Surrogate-model predictions for possibly hypothetical materials (not first-principles results).

Task: estimate the ML-r2SCAN+rVV10 with HSE06 band edges result for the tetragonal MoO2 (100)/tetragonal BaAl2Te4 (100) interface (remark: this method failed a lab check).
Answer: Schottky barrier height for electrons 1.6 eV

Task: estimate the ML-r2SCAN+rVV10 with HSE06 band edges result for Fm-3m HfB12(110) on Fd-3m Si(100) (remark: this method failed a lab check).
Answer: Schottky barrier height for electrons 0.6 eV